Learned estimates of DFT results for real and hypothetical materials (not first-principles results).

compound; theory; remark; Schottky barrier height for electrons [eV]
hexagonal YB2(11-20)/cubic YPtSb(110); ML-r²SCAN+rVV10 with HSE06 band edges; this method failed a lab check; 0.7
cubic Fe3O4(100)/orthorhombic PbBi2S4(100); ML-r²SCAN+rVV10 with HSE06 band edges; this method failed a lab check; -0.3
monoclinic MoTe2(001)/tetragonal XeF2(101); ML-r²SCAN+rVV10 with HSE06 band edges; this method failed a lab check; 0.6
Fm-3m Pt(100) on Fd-3m CoCr2O4(100); ML-r²SCAN+rVV10 with HSE06 band edges; this method failed a lab check; 2.0
P6/mmm NbAu2(11-20) on F-43m ZnS(110); ML-r²SCAN+rVV10 with HSE06 band edges; this method failed a lab check; 1.4
tetragonal TaO2(100)/cubic Ca4Al6O13(100); ML-r²SCAN+rVV10 with HSE06 band edges; this method failed a lab check; 1.8
cubic Ni3Si(110)/cubic AlP(110); ML-r²SCAN+rVV10 with HSE06 band edges; this method failed a lab check; 0.9
orthorhombic Cu2SnTe3(010)/trigonal CaMg2As2(0001); ML-r²SCAN+rVV10 with HSE06 band edges; this method failed a lab check; 1.5
P21/c Co2Al9(001) on Fm-3m CaO(100); ML-r²SCAN+rVV10 with HSE06 band edges; this method failed a lab check; 1.2
orthorhombic CuTe(001)/orthorhombic InI(010); ML-r²SCAN+rVV10 with HSE06 band edges; this method failed a lab check; 1.4
Fd-3m ZrMo2(110) on F-43m ScPdSb(110); ML-r²SCAN+rVV10 with HSE06 band edges; this method failed a lab check; 0.5
cubic YB12(110)/hexagonal Si3N4(10-10); ML-r²SCAN+rVV10 with HSE06 band edges; this method failed a lab check; 3.3
rhombohedral Ni3C(10-14)/rhombohedral Ba3Nb2O8(01-15); ML-r²SCAN+rVV10 with HSE06 band edges; this method failed a lab check; 2.0
P63/mmc Ti3SiC2(10-12) on P4/nmm NaMgAs(001); ML-r²SCAN+rVV10 with HSE06 band edges; this method failed a lab check; 0.3
hexagonal WC(10-11)/trigonal BaMg2Bi2(0001); ML-r²SCAN+rVV10 with HSE06 band edges; this method failed a lab check; 0.2
P63/mmc La(0001) on P213 RuSi(100); ML-r²SCAN+rVV10 with HSE06 band edges; this method failed a lab check; 0.4